ML-r²SCAN+rVV10 gives Ac2Si2AgSe4 (space group Pbam) a G of 27.9 GPa.

ML-r²SCAN gives La6CuGa intermetallic (space group I4/mmm) a G of 18.8 GPa.

ML-GGA-PBEsol gives Ru3Re intermetallic (space group Fm-3m) a G of 202 GPa.

ML-r²SCAN gives LiY13Al3Ru3Rh3 (space group Pm) a G of 27.2 GPa.

ML-r²SCAN gives La2NiP (lanthanum nickel phosphide) (space group Cmcm) a G of 27.5 GPa.

ML-r²SCAN+U gives Cs4FeI4 (cesium iron iodide) (space group P2_1/c) a G of 4.73 GPa.

ML-r²SCAN+rVV10 predicts that CsSnBiS3 (cesium tin bismuth sulfide) (space group P-1) has a G of 9.5 GPa.

ML-r²SCAN+rVV10 predicts that Tb3ZrS6 (terbium zirconium sulfide) (space group Pnnm) has a G of 50 GPa.

ML-r²SCAN gives Zn2FeCo4Ni4 (space group Pmmm) a G of 81 GPa.

ML-r²SCAN gives Ca2NiSi3 (space group C2221) a G of 52 GPa.

ML-r²SCAN+rVV10 predicts that GaAs2Se6 (space group C2/c) has a G of 8.1 GPa.

ML-r²SCAN predicts that Hf2Rh3Ge (hafnium rhodium germanide) (space group R-3m) has a G of 90 GPa.